| crystal | space group | method | result |
|---|---|---|---|
| Sr3SeF3 | R-3 | ML-HSE06 hybrid DFT | high-frequency dielectric constant 3.94 |
| ordered Na2.4Li1.6GeS4 | P-42_1c | ML-HSE06 hybrid DFT | high-frequency dielectric constant 3.84 |
| RbNiF3 | Pm-3m | ML-HSE06 hybrid DFT | high-frequency dielectric constant 2.41 |
| Hg3SeS2 | C2 | ML-r2SCAN meta-GGA | clamped-ion permittivity ε∞ computed with the r2SCAN functional 7.83 |